Rough figures, taken from calculations and perturbed at random.

For CuZn(110) on CaWO4(001) (scheelite structure) (remark: this method failed a lab check: a work of adhesion's change between two substrates), we find the approximate r²SCAN+rVV10 work of separation to be 0.4 J m⁻².
In the case of a Mo substitutional on In complexed with a Zr substitutional on In in bixbyite indium oxide (Ia-3), the binding energy Eb (isolated defects minus complex) for Mo_In[2+] + Zr_In[+] → (Mo_In-Zr_In)[3+] from approximate PBE0 is -0.65 eV.
Result for an Al substitutional on Ga complexed with a N substitutional on O in monoclinic InGaZnO4 (IGZO) (P2/m, atomically ordered alloy), approximate r2SCAN level, E_rel (lowest found at r = 3.94 Å, q = -1, zero at the nearest pair): -0.23 eV.
For the charge-state transition level (0/2+) referenced to the VBM of a Si substitutional on Ga complexed with a Te substitutional on P in GaP (gallium phosphide), approximate r2SCAN yields about 1.05 eV.
In the case of a N substitutional on O complexed with a Si substitutional on Al in rhombohedral lanthanum aluminate (R-3c) (remark: N_O–Si_Al(+5) may not be converged), the binding energy Eb (isolated defects minus complex) for Fermi energy at the valence band edge from approximate HSE06 is about -0.2 eV.
Approximate HSE06 puts the binding energy Eb (isolated defects minus complex) for neutral defects for an Al substitutional on Ge complexed with a F substitutional on O in rutile germanium dioxide at 3.96 eV.
For the binding energy Eb (isolated defects minus complex) for Fermi energy at the valence band edge of an Al substitutional on Si complexed with a F interstitial in 4H-silicon carbide, approximate HSE06 yields about 0.7 eV.
In the case of P4/mmm MnPt(001) on Pm-3m ThRh3(100), the work of separation from approximate r²SCAN+rVV10 is about 4.99 J m⁻².
Density functional theory with approximate r2SCAN puts the charge-state transition level (+/2+) referenced to the VBM for a Fe substitutional on Ga complexed with a Li interstitial in beta-gallium oxide (C2/m) at about -0.11 eV.
When a C substitutional on O complexed with a F substitutional on O in monoclinic HfZrO4 (HZO) (Pc, atomically ordered alloy) is treated with approximate r2SCAN, the metastable charge-state transition level (3+/4+) referenced to the VBM is about 2.23 eV.
Within the approximate r2SCAN approximation, the E_f^vac for Pt migration by the vacancy mechanism in Mo (Im-3m, bcc, on Mo's site, paired with a vacancy of Mo) takes the value 2.6 eV.
